{"compound": "W (110) coating on rutile-type GeO2 (100)", "method": "ML-r2SCAN+rVV10 with HSE06 band edges", "barrier height Φ_Bn [eV]": 0.27}
{"compound": "CuZn(110) on BeO(10−10) (wurtzite structure)", "method": "ML-r2SCAN+rVV10 with HSE06 band edges", "barrier height Φ_Bn [eV]": 5.27}
{"compound": "Ir(111) on NaCl(001) (rock salt structure)", "method": "ML-r2SCAN+rVV10 with HSE06 band edges", "barrier height Φ_Bn [eV]": 3.63}
{"compound": "Co (0001) coating on LaInO3 (100)", "method": "ML-r2SCAN+rVV10 with HSE06 band edges", "barrier height Φ_Bn [eV]": 1.37}